Values estimated by a neural network for possibly hypothetical materials (not calculations)

ML-DD-RSH-CAM gives the point defect V_F in PNF₂ (space group Cmc2₁, No. 36) (remark: further charges may be stable) a (0/-1) defect level above the top of the valence band of 5.97 eV.
ML-r²SCAN predicts that NbCuZnAl (space group P4mm) has a plasma frequency of 4.92 eV.
ML-r2SCAN+rVV10 gives a film of cubic CdS (110) on monoclinic AlNbO₄ (001) (remark: this method failed a lab check) a W_sep of 0.40 J m-2.
ML-r²SCAN predicts that a-Ti₂₉Mg₂₅Zr₁₇B₂₉ (remark: a learned potential made the glass) has a volumetric mass density of 3.97 g/cm³.
ML-r2SCAN+rVV10 and HSE06 predicts that MnGaInSe₄ (space group I4̄, No. 82) has a high-frequency relative permittivity of 6.24.
ML-r²SCAN predicts that the point defect V_Nb⁰ in Nb₂GeSi₂As (space group P4mm, No. 99) (Nb-rich) has a formation energy of 3.44 eV.
ML-r2SCAN with HSE06's shift predicts that melt-quenched amorphous Ge₂₂Si₂₁Te₅₇ (remark: a learned potential made the glass; this method failed a lab check) has a predicted E_g (Tauc) of 0.78 eV.
ML-r2SCAN with HSE06's shift predicts that melt-quenched amorphous Zr₃₁Se₂₂S₄₇ (remark: a learned potential made the glass; this method failed a lab check) has a predicted E_g (Tauc) of 2.17 eV.
ML-r²SCAN gives a SiZn₄(110) slab (space group I4/m, No. 87) a workfunction of 4.20 eV.
ML-r2SCAN+rVV10 predicts that Ga₄Zr₃O₁₂ (space group C2/m, No. 12) has a K_0 of 177 GPa.
ML-GGA-PBEsol predicts that a Zr₃Fe(012) slab (space group Immm, No. 71) has a specific surface energy of 1.88 J m-2.
ML-HSE06 predicts that melt-quenched amorphous As₁₉Sb₇Te₅₂Se₂₂ (remark: a learned potential made the glass) has a predicted band gap E_g excluding band-tail states of 1.39 eV.
ML-r2SCAN+rVV10 with HSE06 band edges predicts that PtSe₂ monolayer contacted by NiTe₂ (remark: this method failed a lab check) has an n-type Schottky barrier of 0.68 eV.
ML-r2SCAN+rVV10 with HSE06 band edges predicts that GaS monolayer contacted by Bi (011̄2) (remark: this method failed a lab check) has an n-type Schottky barrier of 0.62 eV.
ML-r2SCAN+rVV10 gives melt-quenched amorphous As₅₃Se₄₇ (remark: a learned potential made the glass) an elastic modulus of 16.3 GPa.
ML-r2SCAN+rVV10 gives melt-quenched amorphous B₄₇C₃₁N₂₂ (density 2.477 g/cm³) (remark: a learned potential made the glass) a formation energy per atom of -0.15 eV atom⁻¹.